Machine-learning estimates, not calculations

HfO2, mobile interstitial Co in the +1 charge state, polar orthorhombic | ML-HSE06 | rate-limiting migration barrier: 1.97 eV
beta-Si3N4, Ca on Si's site next to O on N's site | ML-predicted HSE06 (remark: shallow levels aren't counted) | thermodynamic charge transition level (0/-1) from the valence band: 1.08 eV
diamond cubic Si (Fd-3m), nearest-neighbor pair of a Mn interstitial and a Cl_i interstitial | ML-estimated HSE06 | binding energy associated with Cl_i(0) + Mn_i(0) → Cl_i–Mn_i(0): 1.31 eV
HfZrO4 (Pc), tantalum on the hafnium site beside tantalum at a hafnium site, an ordered alloy | estimated HSE06 (remark: shallow levels aren't counted) | energy of the -3/-4 transition above the valence band top: 5.35 eV
wurtzite GaN, La-on-Ga substitution in the first coordination shell of one Mn atom in place of a host Ga atom | ML-estimated HSE06 (remark: shallow levels aren't counted) | position of the 0/-1 level above the VBM: 1.84 eV
SiC (P63mc), Si-site K with an adjacent Si vacancy [+1], 4H | surrogate HSE06 | migration barrier: 5.45 eV
germanium, Bi_Ge substitution next to a Co_i interstitial | estimated HSE06 | binding energy (positive if they attract) (Fermi level at the conduction band's bottom): -0.09 eV
alpha-quartz SiO2 (P3221), interstitial Cu beside a P_Si substitution | surrogate HSE06 (remark: shallow levels aren't counted) | charge transition level (+2/0) below the conduction band minimum: 3.93 eV
rhombohedral LaAlO3 (R-3c), first-neighbour pair formed by B at a site normally held by La and a single Na atom replacing Al | ML-estimated HSE06 | binding energy at E_F = the valence band's top: 0.9 eV
monoclinic ZrO2, interstitial Cr next to interstitial Cr | estimated HSE06 | binding energy (positive if they attract) (Cr_i(+3) + Cr_i(+3) → Cr_i–Cr_i(+6)): -1.23 eV
CdTe (F-43m), F_Te with a neighbouring V_Te in the +1 charge state, zinc-blende | estimated r2SCAN | energy barrier for diffusion (excluding formation): 1.63 eV
θ-Al2O3 (C2/m), Mg atom occupying an Al site next to a Se atom occupying an O site | estimated HSE06 | reaction energy gain for Mg_Al(+1) + Se_O(+3) → Mg_Al–Se_O(+4): 2.86 eV
zinc-blende GaSb (F-43m), C_Sb-Ga_Sb pair | estimated HSE06 | defect-pair binding energy for C_Sb(-1) + Ga_Sb(0) → C_Sb–Ga_Sb(-1): 0.08 eV
fluorite-type NiSi2, Cu_Si bound to a nearest-neighbour Si vacancy | surrogate r2SCAN | hopping barrier for long-range diffusion: 1.76 eV
Si2N2O (Cmc21), In at a site normally held by Si directly beside interstitial Co | ML-predicted HSE06 (remark: shallow levels aren't counted) | 0/-1 ionization level above the VBM: 5.52 eV
zinc-blende InP, Ga on P's site next to a vacancy of P | surrogate HSE06 | binding energy of the neutral pair: 1.21 eV